Surrogate-model predictions

Crystal, Method, Remark, Interfacial work of separation [J m-2]
fcc Th(110)/orthorhombic GeSe(100) junction, surrogate r2SCAN+rVV10, this method failed a lab check: work of separation, 2.48
Rh(001)/LaGaO3(010) stack, surrogate r2SCAN+rVV10, this method failed a lab check: a work of adhesion's change between two substrates, 2.4
fcc Al(110)/tetragonal ZnSnP2(110) junction, surrogate r2SCAN+rVV10, this method failed a lab check: work of separation, 1.36
hexagonal CaP(10-10)/cubic ZnAl2O4(100) junction, surrogate r2SCAN+rVV10, -, 1.89
P21/m Ir4Si5(001) on I-42d MgGeAs2(001), surrogate r2SCAN+rVV10, this method failed a lab check: work of separation, 2.01
γ-Li3PO4(100)/rhombohedral Ba2PCl(10-14) junction, surrogate r2SCAN+rVV10, -, 0.77
TiSi2(001) (Cmcm)/hexagonal Zr5Al3C(10-10) junction, surrogate r2SCAN+rVV10, -, 2.95
hexagonal Ru(10-10)/zircon-type HfSiO4(101) junction, surrogate r2SCAN+rVV10, this method failed a lab check: work of separation, 1.71
β′-TaRu(110)/orthorhombic Cs2P3(111) junction, surrogate r2SCAN+rVV10, this method failed a lab check: work of separation, 1.89
bcc V(110)/orthorhombic KO(111) junction, surrogate r2SCAN+rVV10, this method failed a lab check: work of separation, 0.47
hexagonal TiSe(10-10)/cubic OsSi(100) junction, surrogate r2SCAN+rVV10, this method failed a lab check: work of separation, 2.69
monoclinic SrGa4O7(100)/monoclinic CaGa4O7(100) junction, surrogate r2SCAN+rVV10, -, 2.77
tetragonal NbAs(001)/antiperovskite Na3OCl(100) junction, surrogate r2SCAN+rVV10, this method failed a lab check: work of separation, 1.92
rhombohedral Y2C(0001)/hexagonal La(0001) junction, surrogate r2SCAN+rVV10, -, 1.78
trigonal ZrTe2(0001)/wurtz-stannite Cu2CdSiS4(110) junction, surrogate r2SCAN+rVV10, this method failed a lab check: work of separation, 0.24
Fm-3m Ag(100) on P63/mmc MoS2(0001), surrogate r2SCAN+rVV10, this method failed a lab check: work of separation, 0.81
cubic Pd13Te3(111)/rhombohedral InF3(0001) junction, surrogate r2SCAN+rVV10, this method failed a lab check: work of separation, 0.81
tetragonal FeNi(001)/rhombohedral Al2O3(01-12) junction, surrogate r2SCAN+rVV10, this method failed a lab check: work of separation, 1.68
hexagonal MgB2(10-10)/rhombohedral CaPtF6(01-12) junction, surrogate r2SCAN+rVV10, this method failed a lab check: work of separation, 4.2
perovskite PrScO3(100)/trigonal Si3N4(10-10) junction, surrogate r2SCAN+rVV10, -, 3.13
cubic MgPd(110)/orthorhombic BaSiN2(010) junction, surrogate r2SCAN+rVV10, this method failed a lab check: work of separation, 0.73
I4/m Nb5Se4(100) on Pm-3m YAg(100), surrogate r2SCAN+rVV10, -, 1.65
tetragonal WB(001)/tetragonal V8N(100) junction, surrogate r2SCAN+rVV10, -, 6.1
hexagonal V2AlC(0001)/antifluorite Na2Te(111) junction, surrogate r2SCAN+rVV10, this method failed a lab check: work of separation, 1.16
tetragonal PtS(112)/cubic C(111) junction, surrogate r2SCAN+rVV10, -, 3.02
hexagonal Mg(0001)/cubic ScS(100) junction, surrogate r2SCAN+rVV10, -, 0.8
orthorhombic YGe(111)/rhombohedral Y2C(0001) junction, surrogate r2SCAN+rVV10, -, 1.97
bcc Li(110)/orthorhombic Fe3Al2Si4(021) junction, surrogate r2SCAN+rVV10, -, 2.27
P63mc AlN(10-10) on Fm-3m Tl2PtCl6(100), surrogate r2SCAN+rVV10, -, 0.55
D03 LaMg3(111)/cubic ZrRu(110) junction, surrogate r2SCAN+rVV10, -, 2.58
Chevrel-phase Mo3Te4(10-11)/orthorhombic Ba2ZnBi2(010) junction, surrogate r2SCAN+rVV10, this method failed a lab check: work of separation, 0.92
palmierite-type Ba3V2O8(0001)/tetragonal AgLaOS(001) junction, surrogate r2SCAN+rVV10, -, 0.85